Task: estimate the ML-r²SCAN result for Ca<sub>3</sub>Cu<sub>4</sub>As<sub>4</sub>(001) surface (Immm, No. 71).
Answer: surface energy γ 0.88 J m-2

Q: What does ML-r²SCAN give for LiTl(SeO<sub>4</sub>)<sub>2</sub> (C2/m, No. 12) (remark: without LO-TO splitting)?
A: The highest Γ-point phonon frequency is 958 1/cm.

Q: What does ML-r2SCAN+U give for the point defect V<sub>Bi</sub><sup>0</sup> in BiNi<sub>2</sub>BAs<sub>2</sub>O<sub>10</sub> (P2<sub>1</sub>/m, No. 11) (Bi-rich regime)?
A: The formation enthalpy is 7.82 eV.

Q: What does ML-r2SCAN+rVV10 with HSE06 band edges give for the La<sub>4</sub>Ti<sub>3</sub>O<sub>12</sub>(0001)/TiO<sub>2</sub>(100) [P4<sub>2</sub>/mnm] heterojunction?
A: The VBO (film − the substrate) is 1.75 eV.

Q: What does an ML model of the study of a defect (r2SCAN, against HSE06's band edges) give for the point defect H<sub>i</sub> in Cu<sub>2</sub>HgSiTe<sub>2</sub>S<sub>2</sub> (C2, No. 5) (remark: further charges may be stable)?
A: The defect formation energy at mid-gap under the most favorable growth conditions is 1.53 eV.

Q: What does ML-r2SCAN+rVV10 give for Fm-3m ZrC(100) on P4/mmm CoPt(001) (remark: this method failed a lab check)?
A: The ideal work of separation is 3.13 J m-2.

Task: estimate the ML-HSE06 result for N on O's site in Ba2ZnO3 (C2/c) (remark: further charges may be stable).
Answer: transition level ε(0/1−) measured from the VBM 2.02 eV

Task: estimate the ML-r²SCAN result for VCrMn<sub>4</sub>Ru<sub>6</sub>Zn<sub>6</sub>(110) surface (Pmm2, No. 25).
Answer: surface energy γ 1.96 J m-2